# Output of a DFT surrogate for possibly hypothetical materials

- MgCaP2O7 (space group P-1): ML-r²SCAN+U (remark: without LO-TO splitting) top zone-centre optical mode 1200 cm⁻¹
- Zn4NF5 (space group Immm): ML-r2SCAN (remark: without LO-TO splitting) top zone-centre optical mode 602 cm⁻¹
- LaAsO3 (space group P4_2mc): ML-r2SCAN (remark: without LO-TO splitting) top zone-centre optical mode 759 cm⁻¹
- Hf(HPO3)2 (space group P-3): ML-r²SCAN+rVV10 (remark: without LO-TO splitting) top zone-centre optical mode 2494 cm⁻¹
- BaIr4Si (space group P2_1/m): ML-r2SCAN (remark: without LO-TO splitting) top zone-centre optical mode 417 cm⁻¹
- Rh2Cu(SO4)2(TeO3)2 (space group P-1): ML-r2SCAN (remark: without LO-TO splitting) top zone-centre optical mode 1159 cm⁻¹
- Bi2HgO4 (space group Fd-3m): ML-r²SCANh (remark: without LO-TO splitting) top zone-centre optical mode 563 cm⁻¹
- Sc6SnSb5 (space group C2/m): ML-r²SCAN+rVV10 (remark: without LO-TO splitting) top zone-centre optical mode 239 cm⁻¹
- Li2MnO3 (space group R-3c): ML-HSE06 (remark: without LO-TO splitting) top zone-centre optical mode 694 cm⁻¹
- Pt5Al3 (space group Pbam): ML-r2SCAN (remark: without LO-TO splitting) top zone-centre optical mode 358 cm⁻¹
- Li2TeSiO4 (space group Pc): ML-r²SCAN+U (remark: without LO-TO splitting) top zone-centre optical mode 961 cm⁻¹
- Ba3ZrTi2O9 (space group Pmm2): ML-r2SCAN (remark: without LO-TO splitting) top zone-centre optical mode 753 cm⁻¹
- YBi3O6 (space group R-3): ML-r2SCAN (remark: without LO-TO splitting) top zone-centre optical mode 619 cm⁻¹
- Zn2Be7S8 (space group P-4m2): ML-r2SCAN (remark: without LO-TO splitting) top zone-centre optical mode 676 cm⁻¹
- Y2MgSe4 spinel: ML-r²SCAN+rVV10 (remark: without LO-TO splitting) top zone-centre optical mode 271 cm⁻¹
- SrMn3(Ta2O7)2 (space group P2_1/c): ML-r²SCAN+U (remark: without LO-TO splitting) top zone-centre optical mode 884 cm⁻¹
- Rb2ScPuO6 (space group Fm-3m): ML-r²SCANh (remark: without LO-TO splitting) top zone-centre optical mode 737 cm⁻¹
- CaMnHf2Se6 (space group C2): ML-r2SCAN (remark: without LO-TO splitting) top zone-centre optical mode 241 cm⁻¹
- Al4Zn12Sb3AsS12 (space group P-1): ML-r²SCANh (remark: without LO-TO splitting) top zone-centre optical mode 453 cm⁻¹
- C4H4CuF4N2NbO (space group Cmce): ML-r²SCAN+rVV10 (remark: without LO-TO splitting) top zone-centre optical mode 3225 cm⁻¹
- Mg2ZrSi2O8 (space group P4bm): ML-r2SCAN (remark: without LO-TO splitting) top zone-centre optical mode 1070 cm⁻¹
- Ca2AuCl7 (space group P-1): ML-r²SCAN+rVV10 (remark: without LO-TO splitting) top zone-centre optical mode 347 cm⁻¹
- MgSiAs2 (space group Pna2_1): ML-r²SCAN+rVV10 (remark: without LO-TO splitting) top zone-centre optical mode 405 cm⁻¹
- TiGe23N32 (space group R-3m): ML-r2SCAN (remark: without LO-TO splitting) top zone-centre optical mode 841 cm⁻¹
- C16H15N (space group P21): ML-r2SCAN (remark: without LO-TO splitting) top zone-centre optical mode 3228 cm⁻¹
- Li3Bi (space group P63/mmc): ML-r²SCAN+rVV10 (remark: without LO-TO splitting) top zone-centre optical mode 412 cm⁻¹
- Mg2CdS3 (space group Cmc2_1): ML-r²SCAN+rVV10 (remark: without LO-TO splitting) top zone-centre optical mode 353 cm⁻¹
- ordered Mg0.4Cd0.2Zn0.4S (space group I-4m2): ML-r²SCAN+rVV10 (remark: without LO-TO splitting) top zone-centre optical mode 391 cm⁻¹
- Ga4SiSe4 (space group I-4): ML-HSEsol (remark: without LO-TO splitting) top zone-centre optical mode 414 cm⁻¹
- Rb2HfI6 (space group Fm-3m): ML-r²SCAN+rVV10 (remark: without LO-TO splitting) top zone-centre optical mode 166 cm⁻¹
- Sr6LuAl(BO3)6 (space group R-3): ML-r²SCANh (remark: without LO-TO splitting) top zone-centre optical mode 1350 cm⁻¹
- MgGaO2 (space group Fd-3m): ML-r²SCAN+U (remark: without LO-TO splitting) top zone-centre optical mode 556 cm⁻¹